Surrogate-model predictions

Within surrogate HSE06, migration of interstitial Mo in SiC (space group P63mc) (4H, charge +2) is found to have a hopping barrier for long-range diffusion of 3.31 eV.
Vacancy-mediated As_Ca (V_Ca partner) in charge state +1 in CaF2 (fluorite-type) was studied in ML-predicted r2SCAN, where its migration enthalpy equals 2.39 eV.